Approximate values from a learned model for possibly hypothetical materials:

ML-r2SCAN meta-GGA predicts that glassy Co–Fe–B (79 at.% Co, 8 at.% Fe and 13 at.% B) (remark: a learned potential made the glass) has a mass density of 8.47 g cm⁻³.